Compound, Symmetry, Theory, Mean electron mass [electron masses]
Cs2BeHfS4, "Pbam, no. 55", ML-r2SCAN+rVV10, 0.82